crystal & space group & case & functional & remark & result \\
\hline
Ge10S90 glass & - & - & ML-r2SCAN+D3 & a learned potential made the glass & formation energy -0.05 eV/atom \\
ML TiS3 contacted by NbSe2 & - & - & ML-r2SCAN+rVV10 with HSE06 band edges & this method failed a lab check & electron barrier 0.85 eV \\
CuTcO4 & P3121 & - & ML-HSE06 & - & estimated band gap 2.31 eV \\
Nb4MoGe3 & I4/mcm & neutral Mo vacancy, Mo-rich & ML-r2SCAN & - & defect formation energy 1.43 eV \\